La4RhCu3 [Im-3m] was studied in ML-r2SCAN, where its incompressibility equals 63 GPa.

Within ML-r2SCAN, Ti5Ge4 [P41212] is found to have an incompressibility of 138 GPa.

BaSrRe2As2O14 [P21/c] was studied in ML-r2SCAN, where its incompressibility equals 39.3 GPa.

Within ML-r2SCAN+rVV10, Cd2PAs [P21/c] is found to have an incompressibility of 61 GPa.